Surrogate-model predictions

ML-HSE06 run on monoclinic ZrO2, Ge on Zr's site next to interstitial Co (remark: shallow levels aren't counted) finished: thermodynamic charge transition level (+2/+1) from the valence band = 2.67 eV